Tl2HfO3 (space group Cmc21), (110) surface, from the bulk band edges / ML-r²SCAN / VBM depth below vacuum 5.26 eV
ZnGeSiO5 (space group C2/c), (100) surface, from the bulk band edges / ML-r²SCAN / VBM depth below vacuum 7.53 eV
ordered Cd₀.₅Hg₀.₅Te (110) surface (space group I4̄2d, tetragonal), from the bulk band edges / ML-r²SCAN+rVV10 / VBM depth below vacuum 5.26 eV
MgNa₃H₅ (110) surface (space group I4/mcm, tetragonal), from the bulk band edges / ML-HSE / VBM depth below vacuum 4.99 eV
disodium selenide (001) surface (space group P4̄2m, tetragonal), from the bulk band edges / ML-r²SCAN / VBM depth below vacuum 4.18 eV
ScCdLiF₆ (0001) surface (space group P3̄1c, trigonal), from the bulk band edges / ML-HSE / VBM depth below vacuum 10.47 eV
zinc metatitanate (101) surface (space group I4/mcm, tetragonal), from the bulk band edges / ML-r²SCAN / VBM depth below vacuum 7.01 eV
V₂PdCa₂O₈ (110) surface (space group C2/m, monoclinic), from the bulk band edges / ML-HSE / VBM depth below vacuum 6.46 eV
MgNa₄Ge₂Se₆ (001) surface (space group C2, monoclinic), from the bulk band edges / ML-HSE / VBM depth below vacuum 4.28 eV
(NO)(CO2)(BF4) (space group P21/m), (201) surface, from the bulk band edges / ML-r²SCAN / VBM depth below vacuum 9.05 eV
HgTeS₃ (123̄2) surface (space group R3c, rhombohedral), from the bulk band edges / ML-r²SCAN+rVV10 / VBM depth below vacuum 5.79 eV
AgBSe2 (space group P-1), (-111) surface, from the bulk band edges / ML-r²SCAN+rVV10 / VBM depth below vacuum 5.51 eV